Surrogate-model predictions

crystal & theory & remark & result \\
\hline
P63/mmc V2AlC(0001) on Pnma YCrO3(100) & estimated r2SCAN+rVV10 & this method failed a lab check: work of separation & separation work 3.2 J m-2 \\
Ni (111) coating on Ti-terminated Ti$_{2}$AlC (0001) & estimated r2SCAN+rVV10 & this method has passed no lab check, and failed one on pairs that react & ideal work of separation (W$_{sep}$) 5.3 J m-2 \\
Hf$_{3}$Si$_{2}$ (110) [P4/mbm]/Ti$_{3}$Se$_{4}$ (10$\bar{1}$0) [P6$_{3}$/m] junction & estimated r2SCAN+rVV10 & - & separation work 2.9 J m-2 \\
P-3m1 SnSe2(0001) on R-3m TlSbTe2(0001) & estimated r2SCAN+rVV10 & - & separation work 0.3 J m-2 \\
I4/mmm WSi2(001) on P4/nmm ZrS(001) & estimated r2SCAN+rVV10 & - & separation work 1.6 J m-2 \\
Ba$_{3}$GeO (010) [Pnma]/ZnO (11$\bar{2}$0) [P6$_{3}$mc] junction & estimated r2SCAN+rVV10 & - & separation work 1.1 J m-2 \\
Al (111) [Fm$\bar{3}$m]/SiO$_{2}$ (101) [P4$_{1}$2$_{1}$2] junction & estimated r2SCAN+rVV10 & this method failed a lab check: work of separation & separation work 2 J m-2 \\
Pnma Pt2Ge3(100) on P63/mmc Os(10-10) & estimated r2SCAN+rVV10 & - & separation work 3.8 J m-2 \\
Fm-3m CoSi2(110) on C2/c MgGeO3(110) & estimated r2SCAN+rVV10 & this method failed a lab check: work of separation & separation work 0.9 J m-2 \\
PrScO$_{3}$ (100) [Pnma]/CdZnTe$_{2}$ (100) [P$\bar{4}$m2] [zincblende (110)] junction & estimated r2SCAN+rVV10 & - & separation work 0.6 J m-2 \\
P6222 CrSi2(10-10) on Fm-3m CsH(110) & estimated r2SCAN+rVV10 & - & separation work 1.5 J m-2 \\
AcH$_{2}$ (110) [Fm$\bar{3}$m]/InGaO$_{3}$ (11$\bar{2}$0) [P6$_{3}$/mmc] junction & estimated r2SCAN+rVV10 & this method failed a lab check: work of separation & separation work 2.4 J m-2 \\